Machine-learning estimates, not calculations

{"compound": "hexagonal C(0001)/SrAg5(10-10) stack", "method": "ML-r2SCAN+rVV10", "work of separation W_sep [J/m²]": 0.69}
{"compound": "cubic SrZrO3(110)/AlN(10-10) stack", "method": "ML-r2SCAN+rVV10", "work of separation W_sep [J/m²]": 2.15}